Output of a DFT surrogate (not first-principles results):

Calculations on Os2Zr2La in I4/mmm with ML-r2SCAN+rVV10 yield a net magnetization of 0.00 μ_B/atom. Calculations on Al3FeSm in R3m with ML-r2SCAN meta-GGA (remark: 4f moments left out) yield a net magnetization of 0.00 μ_B/atom. Calculations on NbSnLaO6 in I-4 with ML-r2SCAN meta-GGA yield a net magnetization of 0.00 μ_B/atom. Calculations on BaCu2P2 in I4/mmm with ML-r2SCAN meta-GGA yield a net magnetization of 0.00 μ_B/atom. Calculations on Rh5PB18 in P3m1 with ML-r2SCAN meta-GGA yield a net magnetization of 0.00 μ_B/atom. With ML-r2SCAN meta-GGA, we obtain for SnGaNi6 in P4/mmm a net magnetization of 0.13 μ_B/atom. With ML-r2SCAN+rVV10, we obtain for AgInZrSe3 in P21/m a net magnetization of 0.00 μ_B/atom. With ML-r2SCAN meta-GGA, we obtain for NbScC in Pmmn a net magnetization of 0.00 μ_B/atom. Calculations on CuNaSTe2Se in P212121 with ML-r2SCAN+rVV10 yield a net magnetization of 0.00 μ_B/atom. Calculations on Zr2CoSi2 in I4/mmm with ML-r2SCAN meta-GGA yield a net magnetization of 0.00 μ_B/atom. Calculations on InCrSc4As3N in P1 with ML-r2SCAN meta-GGA yield a net magnetization of 0.00 μ_B/atom. With ML-r2SCAN meta-GGA, we obtain for Li5Si3 in P21/m a net magnetization of 0.00 μ_B/atom. With ML-r2SCAN+rVV10, we obtain for Bi2Ti2UO2 in P4/nmm a net magnetization of 0.00 μ_B/atom. Calculations on Sr4S7 in C2 with ML-optB86b-vdW yield a net magnetization of 0.00 μ_B/atom. With ML-r2SCAN+rVV10, we obtain for PtSc4Te3 in P63/mcm a net magnetization of 0.00 μ_B/atom. With ML-r2SCAN+rVV10, we obtain for Hf2Ba3Se7 in Cmmm a net magnetization of 0.00 μ_B/atom.